Rough figures, taken from calculations and perturbed at random

compound  space group  system  functional  remark  result
monoclinic HfO2  P21/c  N on O's site next to Nb on Hf's site  approximate hybrid DFT (HSE06)  -  trap level Et − Ev (0/−) 4.41 eV
HfZrO4  Pc  substitutional Al impurity at the Zr site neighboring a substitutional Al impurity at the Zr site, an ordered alloy  approximate hybrid DFT (HSE06)  the host may rearrange around Al_Zr–Al_Zr(0)  trap level Et − Ev (0/2−) 1.78 eV
low quartz (SiO2)  -  substitutional N impurity at the O site neighboring a substitutional C impurity at the O site  approximate hybrid DFT (HSE06)  -  trap level Et − Ev (+/0) 4.09 eV
sapphire (Al2O3)  -  vacancy on the O sublattice neighboring a substitutional Cl impurity at the O site  approximate hybrid DFT (HSE06)  the host may rearrange around Cl_O–v_O(-1); the host may rearrange around Cl_O–v_O(-2); a lower state of Cl_O–v_O(-2) may be missing  trap level Et − Ev (−/2−) 7.93 eV